ML-r²SCAN+rVV10 gives orthorhombic K8Rb7TlTe8 (space group Amm2) a hole effective mass m_h* of 5.3 m0. ML-DFT (PBEsol) gives the (011) surface of PdIr4 (space group Cmcm) a workfunction of 5.30 eV. ML-RPBE predicts that the (010) surface of BaPbCr2O5 (space group Pnma) has a RPBE adsorption energy of CO of -0.50 eV. ML-DFT (r2SCAN) gives Sc3Co7B2 (space group P42/mmc) a predicted band gap of 0.00 eV. ML-r²SCAN+rVV10 gives Hf2N2S(0001) covered by trigonal SiO2(01-11) (remark: this method failed a lab check) an ideal work of separation of 2.19 J m-2. ML-r²SCAN+rVV10 predicts that monoclinic Cs2Sn2Se4S3 (space group Cc) has a m_e* of 1.06 m0. ML-r²SCAN+rVV10 with HSE06 band edges gives a SnS(100)/InP(110) stack a barrier height for holes going from SnS to InP of 0.35 eV. ML-r²SCAN+rVV10 with HSE06 band edges gives AuZn(111) on AlPO4(0001) (remark: this method failed a lab check) a Schottky barrier to the conduction band of 3.37 eV. ML-DFT (r2SCAN) gives Ca2Ga3Si (space group Cm) an average linear thermal expansion coefficient at 300 K of 16.3 10⁻⁶/K. ML-r²SCAN+rVV10 with HSE06 band edges predicts that the 1L HfS2/Ag(100) interface (remark: this method failed a lab check) has a Schottky barrier to the conduction band of 0.25 eV. ML-DFT (r2SCAN) gives neutral v_Sn in rhombohedral BeSnO3 (space group R3c) (Sn-rich) a formation energy E_f of 11.35 eV. ML-DFT (r2SCAN) predicts that a neutral C vacancy in HoCoC2 (space group Amm2) (C-rich) has a formation energy E_f of 1.64 eV. ML-DFT (r2SCAN) predicts that monoclinic Zr4In2CuAu (space group P2_1/m) has an intraband plasma frequency of 2.78 eV. ML-r²SCAN+rVV10 gives melt-quenched amorphous ZrO2-La2O3-TiO2 (molar ratio 59.9:19.8:20.4) (remark: a learned potential made the glass) a density ρ of 5.54 g cm⁻³. ML-r²SCAN+rVV10 predicts that melt-quenched amorphous K0.73Sc0.27O0.68N0.06 (remark: a learned potential made the glass) has an E_form of -2.23 eV per atom. ML-DFT (r2SCAN) predicts that melt-quenched amorphous Si0.77Sc0.16Ta0.07O1.5N0.31 (remark: a learned potential made the glass) has a predicted band gap (tail states included) of 3.30 eV. ML-r²SCAN with hybrid band edges gives an a-Ga2Sn2O7 gate dielectric on Ge (remark: a learned potential made the glass; this method failed a lab check) a barrier height for electrons going from Ge to Ga2Sn2O7 of -0.40 eV. ML-hybrid DFT (HSE06) gives triclinic Rb2Mg3ReSn3F18 (space group P-1) a predicted band gap of 3.31 eV. ML-DFT (r2SCAN) gives tetragonal BaAlGeF (space group P4/nmm) (remark: without LO-TO splitting) a highest optical phonon frequency at Γ of 328 cm⁻¹. ML-hybrid DFT (HSE06) gives triclinic Hf10Sc6Al6Si12C3 (space group P1) a predicted band gap of 0.00 eV. ML-DFT (r2SCAN) predicts that orthorhombic TiCuAu4 (space group Cmmm) has a bulk modulus of 160 GPa. ML-r²SCAN+rVV10 with HSE06 band edges gives interstitial F in Sr5P3F (space group I4/mcm) (remark: further charges may be stable) a (0/-) acceptor level above the valence band of 0.34 eV. ML-r²SCAN+rVV10 gives the (101) surface of RbYCl4 (space group C2/c) an ionization potential (IP) of 7.37 eV. ML-DFT (r2SCAN) gives cubic Nb10Sn2Au3S3 (space group F-43m) (remark: without LO-TO splitting) a highest optical phonon frequency at Γ of 380 cm⁻¹.